Neural-network predictions for real and hypothetical materials (not simulated directly)

Compound & Symmetry & Functional & Bulk modulus B0 [GPa] \\
\hline
AsNiSc2 & Fd-3m, no. 227 & ML-r²SCAN & 104 \\
GeSe4Tl2 & P-1, no. 2 & ML-r2SCAN+rVV10 & 21 \\